Surrogate-model predictions for real and hypothetical materials

ML-r²SCAN gives a largely disordered Ni₃Zr/amorphous SiO₂ gate stack (remark: a learned potential made the glass; this method failed a lab check) an effective work function of 3.80 eV. ML-r²SCAN predicts that a Si₃Ag/amorphous HfO₂ gate stack (remark: a learned potential made the glass; this method failed a lab check) has an effective work function of 3.69 eV. ML-r²SCAN predicts that a crystalline NbPt/amorphous HfO₂ gate stack, interfacial oxygen 4.5 nm⁻² (remark: a learned potential made the glass; this method failed a lab check) has an effective work function of 4.46 eV. ML-r²SCAN predicts that a Hf₃Si/amorphous ZrO₂ gate stack (remark: a learned potential made the glass; this method failed a lab check) has an effective work function of 3.72 eV. ML-r²SCAN gives a crystalline YTaN₂/amorphous ZrO₂ gate stack (remark: a learned potential made the glass; this method failed a lab check) an effective work function of 3.55 eV. ML-r²SCAN predicts that VSi on amorphous ZrO2 with 7 O/nm² between them (remark: a learned potential made the glass; this method failed a lab check) has an effective work function of 4.21 eV. ML-r²SCAN predicts that crystalline MoC on amorphous ZrO2 with 2 O/nm² between them (remark: a learned potential made the glass; this method failed a lab check) has an effective work function of 4.07 eV. ML-r²SCAN predicts that Au3Tc on amorphous SiO2 (remark: a learned potential made the glass; this method failed a lab check) has an effective work function of 4.68 eV.